crystal & symmetry & case & functional & result \\
\hline
Sr$_{2}$ZnSb$_{2}$ & Cmc2$_{1}$, no. 36 & at a temperature of 300 K & ML-r2SCAN+rVV10 & monoisotopic lattice thermal conductivity 1.3 W/(m·K) \\
Sr$_{2}$Ag$_{2}$AsP & P$\bar{6}$m2, no. 187 & at a temperature of 300 K & ML-r2SCAN+rVV10 & monoisotopic lattice thermal conductivity 2.6 W/(m·K) \\
Cu$_{2}$ZnP$_{8}$ & P2$_{1}$/c, no. 14 & temperature: 300 & ML-r2SCAN+rVV10 & isotropic average of the lattice thermal conductivity tensor at 300 K without isotopic disorder (phonon Boltzmann equation, r2SCAN meta-GGA) 1.2 W/(m·K) \\
Ba35AlGaSb30 & R3 & - & ML-r2SCAN+rVV10 & isotropic average of the lattice thermal conductivity tensor at 300 K without isotopic disorder (phonon Boltzmann equation, r2SCAN meta-GGA) 0.6 W/(m·K) \\
Eu$_{24}$Nb$_{7}$Zn$_{6}$PO$_{42}$ & P1, no. 1 & at a temperature of 300 K & ML-r2SCAN+U & monoisotopic lattice thermal conductivity 2.1 W/(m·K) \\
K$_{3}$Ba$_{5}$Bi$_{3}$P$_{11}$ & Pbcn, no. 60 & - & ML-r2SCAN+rVV10 & isotropic average of the lattice thermal conductivity tensor at 300 K without isotopic disorder (phonon Boltzmann equation, r2SCAN meta-GGA) 0.9 W/(m·K) \\
Cd$_{3}$BeSe$_{4}$ & Pmna, no. 53 & at a temperature of 300 K & ML-r2SCAN+rVV10 & monoisotopic lattice thermal conductivity 4 W/(m·K) \\
BiCuGe2Se6 & R-3 & at 300 K & ML-r2SCAN+rVV10 & monoisotopic lattice thermal conductivity 1.6 W/(m·K) \\
K$_{2}$P$_{2}$O$_{5}$F$_{2}$ & C2/c, no. 15 & at a temperature of 300 K & ML-DFT (r2SCAN) & monoisotopic lattice thermal conductivity 0.7 W/(m·K) \\
Sr$_{2}$ZnUTe$_{6}$ & P2$_{1}$/c, no. 14 & - & ML-DFT (r2SCAN) & isotropic average of the lattice thermal conductivity tensor at 300 K without isotopic disorder (phonon Boltzmann equation, r2SCAN meta-GGA) 0.6 W/(m·K) \\
TlAsF4 & C2 & - & ML-DFT (r2SCAN) & isotropic average of the lattice thermal conductivity tensor at 300 K without isotopic disorder (phonon Boltzmann equation, r2SCAN meta-GGA) 0.5 W/(m·K) \\
PrAgTe$_{2}$ & P$\bar{4}$2$_{1}$m, no. 113 & - & ML-DFT (r2SCAN) & isotropic average of the lattice thermal conductivity tensor at 300 K without isotopic disorder (phonon Boltzmann equation, r2SCAN meta-GGA) 0.9 W/(m·K) \\